Task: estimate the ML-r2SCAN meta-GGA result for ScNiGa3 (Pnma, No. 62).
Answer: enthalpy of formation -0.55 eV/atom

Task: estimate the ML-r2SCAN meta-GGA result for Zn6Sn5Rh9Au2 (R3m).
Answer: K0 165 GPa

Task: estimate the ML-r2SCAN meta-GGA result for CoPd6B3(10-10) surface (P6_3mc, No. 186).
Answer: work function φ 4.72 eV

Q: What does ML-r2SCAN+rVV10 give for the β-MoTe2(001)/cesium hydride (100) interface (remark: this method failed a lab check)?
A: The W_sep is 0.25 J/m2.

Q: What does ML-r2SCAN meta-GGA give for amorphous zirconia with a crystalline Zr3ScN4 overlayer (remark: a learned potential made the glass)?
A: The work of separation with slabs frozen at the interface geometry is 2.49 J/m2.

Task: estimate the ML-r2SCAN+rVV10 with HSE06 band edges result for a film of AuSn(10-11) on beryllium oxide (11-20) (remark: this method failed a lab check).
Answer: barrier height ΦBn 5.11 eV

Task: estimate the ML-r2SCAN meta-GGA result for a neutral sulfur vacancy in NiTi3S6 (P-31c, No. 163) (sulfur-rich environment).
Answer: formation energy E_f 2.68 eV

Task: estimate the ML-HSE06 hybrid DFT result for Li2Se(111) surface (Fm-3m, No. 225) (from the bulk band edges).
Answer: IP 4.96 eV

Q: What does ML-r2SCAN+rVV10 give for the triiron silicide (111)/gallium selenide (0001) [P6_3/mmc] interface, fit 2 (remark: this method failed a lab check)?
A: The W_sep is 1.15 J/m2.

Task: estimate the ML-r2SCAN+rVV10 with HSE06 band edges result for the lithium peroxide (11-20)/gadolinium vanadate (110) interface (remark: 4f levels left out).
Answer: barrier height for holes going from LiO to GdVO4 1.15 eV

Q: What does ML-HSE06 hybrid DFT give for Pt3Sc2Si3O12 (Ia-3d)?
A: The ε_inf is 4.42.

Q: What does ML-HSE06+SOC give for Si/Si0.96875Ge0.03125 on GaAs(001) (remark: this method failed a lab check)?
A: The barrier height for holes going from Si to Si0.96875Ge0.03125 is -0.02 eV.

Q: What does ML-r2SCAN with HSE06 band edges give for the vanadium diboride/AlGaSb2(110) metal-semiconductor junction (remark: this method failed a lab check)?
A: The barrier height ΦBn is 0.31 eV.

Q: What does ML-r2SCAN with HSE06's shift give for amorphous Nb52Sb18Se30 (remark: a learned potential made the glass; this method failed a lab check)?
A: The estimated Tauc optical gap is 2.06 eV.

Task: estimate the ML-r2SCAN+rVV10 result for K9Rb4Ge7Br27 (P2_1, No. 4).
Answer: CBM effective mass 0.84 m_0

Q: What does ML-r2SCAN meta-GGA give for YZr2 (Imm2, No. 44)?
A: The shear modulus of elasticity is 37.6 GPa.